Neural-network predictions for known or invented materials (not calculations):

| crystal | functional | remark | electron barrier [eV] |
|---|---|---|---|
| Fm-3m Cu(111) on P31c Si3N4(10-10) | ML-r2SCAN+rVV10 with HSE06 band edges | this method failed a lab check | 4.26 |
| Pm-3m PrMg (110)/Pnma Sn2S3 (001) stack | ML-r2SCAN+rVV10 with HSE06 band edges | this method failed a lab check; 4f levels left out | 0.36 |
| I4_1/amd YSi2 (001)/Fd-3m Si (100) stack | ML-r2SCAN+rVV10 with HSE06 band edges | this method failed a lab check | 0.48 |
| P6_3/mmc Ti2InN (0001)/R-3m Sr2NI (11-20) stack | ML-r2SCAN+rVV10 with HSE06 band edges | this method failed a lab check | 0.62 |
| C2/m NbSb2 (20-1)/P6_3/mmc MoTe2 (0001) stack | ML-r2SCAN+rVV10 with HSE06 band edges | this method failed a lab check | 0.65 |
| P6_3/mmc AlTi4N3 (0001)/Pnma SrZnO2 (001) stack | ML-r2SCAN+rVV10 with HSE06 band edges | this method failed a lab check | 0.43 |
| P6/mmm YSi2 (10-10)/P4_2/nmc PtO2 (001) stack | ML-r2SCAN+rVV10 with HSE06 band edges | this method failed a lab check | 0.93 |
| P6/mmm TaB2 (10-11)/R-3m Bi2Se3 (0001) stack | ML-r2SCAN+rVV10 with HSE06 band edges | this method failed a lab check | -0.92 |
| Cmcm NbB (010)/P6_3/mmc K3As (0001) stack | ML-r2SCAN+rVV10 with HSE06 band edges | this method failed a lab check | -0.41 |
| Pm-3m SrHg (100)/P-3m1 HfS2 (0001) stack | ML-r2SCAN+rVV10 with HSE06 band edges | this method failed a lab check | 0.18 |
| Pnma NiSi (111)/I-42d MgSiAs2 (100) stack, lattice match 3 | ML-r2SCAN+rVV10 with HSE06 band edges | this method failed a lab check | 0.99 |
| I4/mcm Pt3Ge (101)/Pm-3m LaAlO3 (110) stack | ML-r2SCAN+rVV10 with HSE06 band edges | this method failed a lab check | 1.73 |
| I4/mcm CuAl2 (110)/Fm-3m KF (100) stack | ML-r2SCAN+rVV10 with HSE06 band edges | this method failed a lab check | 1.94 |
| Fd-3m LuIr2(111) on Fd-3m Si(111) | ML-r2SCAN+rVV10 with HSE06 band edges | this method failed a lab check | 0.51 |
| Pm-3m HfIr3 (100)/I-42m Cu2HgSiTe4 (001) stack | ML-r2SCAN+rVV10 with HSE06 band edges | this method failed a lab check | 0.44 |
| I4_1md TaP (001)/P2_1 HfZrO4 (001) [ferroelectric hafnia (100)] stack | ML-r2SCAN+rVV10 with HSE06 band edges | this method failed a lab check | 1.40 |
| Fm-3m Co2FeAl(111) on P2/c InTaO4(010) | ML-r2SCAN+rVV10 with HSE06 band edges | this method failed a lab check | 1.38 |
| P4_2/mnm RuO2 (100)/I-43d Bi4Si3O12 (110) stack | ML-r2SCAN+rVV10 with HSE06 band edges | this method failed a lab check | 2.80 |
| R-3m Sb (0001)/Pnma Ca2Sn (100) stack | ML-r2SCAN+rVV10 with HSE06 band edges | this method failed a lab check | 0.49 |
| Pm-3m YMg (111)/P6_3/mmc GaS (0001) stack | ML-r2SCAN+rVV10 with HSE06 band edges | this method failed a lab check | 1.27 |
| Fm-3m Ag (110)/P4/nmm TmOI (001) stack | ML-r2SCAN+rVV10 with HSE06 band edges | this method failed a lab check; 4f levels left out | 0.91 |
| Pm-3m HfRu(110) on F-43m LiZnN(110) | ML-r2SCAN+rVV10 with HSE06 band edges | this method failed a lab check | 0.15 |
| P4/mmm MnGa(001) on Pnnm In4Se3(010) | ML-r2SCAN+rVV10 with HSE06 band edges | this method failed a lab check | 0.07 |
| Pm-3m Sr3SnO (110)/Pnna GeAsSe (001) stack | ML-r2SCAN+rVV10 with HSE06 band edges | this method failed a lab check | 0.83 |